Estimates for ideal, clean interfaces

Bi(01-12) with a PrPt2(110) overlayer / ML-predicted r²SCAN+rVV10 / separation work: 1.7 J/m2
trigonal La2O3(0001) with an YP(100) overlayer / ML-predicted r²SCAN+rVV10 (remark: this method failed a lab check: work of separation) / separation work: 1 J/m2
hexagonal GaN(10-10) with a LiPd(10-11) overlayer / ML-predicted r²SCAN+rVV10 (remark: this method failed a lab check: work of separation) / separation work: 2 J/m2
FeNi3(110) with a NiMnSb(100) overlayer / ML-predicted r²SCAN+rVV10 / separation work: 3.7 J/m2
Fm-3m Ir2P(110) on Fm-3m Co2MnGe(111) / ML-predicted r²SCAN+rVV10 / separation work: 4.2 J/m2
hexagonal BN(0001) with a δ-NbN(100) overlayer / ML-predicted r²SCAN+rVV10 (remark: this method failed a lab check: work of separation) / separation work: 0.4 J/m2
Fm-3m K2Pt(110) on I-43d Th3P4(110) / ML-predicted r²SCAN+rVV10 / separation work: 1.3 J/m2
P-3m1 Ta2C(0001) on Cmcm TaB(111) / ML-predicted r²SCAN+rVV10 / separation work: 5.9 J/m2
W2B(211) with a Ni3Se2(10-11) overlayer / ML-predicted r²SCAN+rVV10 / separation work: 2.7 J/m2
Ti3Se4(10-10) with a Mo3Si(100) overlayer / ML-predicted r²SCAN+rVV10 / separation work: 2.3 J/m2
RbHoO2(10-11) with a SiTe2(0001) overlayer / ML-predicted r²SCAN+rVV10 (remark: this method failed a lab check: work of separation) / separation work: 0.4 J/m2
Pd3Te2(021) with a TiAl(110) overlayer / ML-predicted r²SCAN+rVV10 / separation work: 3.1 J/m2